These calculated values have been blurred a little, so none is exact

Calculations on the Al_Ga-N_i pair in wurtzite GaN with approximate HSE06 yield a 0/-1 level relative to the VBM of 2.61 eV.
With approximate HSE06, we obtain for the first-neighbour pair formed by N at a site normally held by O and Ca substituting for Hf in monoclinic HfO2 (remark: the host may rearrange around Ca_Hf–N_O(+5); Ca_Hf–N_O(+5) may not be converged; the host may rearrange around Ca_Hf–N_O(+4); Ca_Hf–N_O(+4) may not be converged) a transition level above valence band (+5/+4) of 0.13 eV.